Machine-learning estimates, not calculations

crystal; method; remark; W_sep [J m-2]
I4/mmm In(001) on Fm-3m Rh2P(110); ML-estimated r²SCAN+rVV10; -; 2.56
Nb(110) on top of ReO₃(110) (rhenium trioxide type); ML-estimated r²SCAN+rVV10; this method has passed no lab check, and failed one on pairs that react; 3.38
cubic ZrIr₃(100)/trigonal Li₂CeP₂(10-11); ML-estimated r²SCAN+rVV10; this method failed a lab check: work of separation; 3.55
R-3m Ba3Nb2O8(0001) on I41/amd CaCrO4(110); ML-estimated r²SCAN+rVV10; -; 0.63
Fm-3m LaSb(100) on I-4 Cu2ZnSnS4(100); ML-estimated r²SCAN+rVV10; this method failed a lab check: work of separation; 1.03
cubic Mo₃Ga(100)/rhombohedral NiCl₂(0001); ML-estimated r²SCAN+rVV10; this method failed a lab check: work of separation; 0.66
Ir(111) on top of Sc-terminated ScB₂(11−21) (aluminium diboride type); ML-estimated r²SCAN+rVV10; this method has passed no lab check, and failed one on pairs that react; 3.45
cubic PbS(100)/hexagonal CdSe(10-10); ML-estimated r²SCAN+rVV10; -; 0.41
hexagonal Mo₂GaC(0001)/hexagonal Tc(0001); ML-estimated r²SCAN+rVV10; -; 5.54
rhombohedral Fe₂O₃(01-12)/α-CdP₂(100); ML-estimated r²SCAN+rVV10; -; 0.94
Fm-3m Au(111) on P-421c Pd4S(001); ML-estimated r²SCAN+rVV10; -; 2.83
α-Ti₂Se(110)/cubic Fe(111); ML-estimated r²SCAN+rVV10; -; 4.24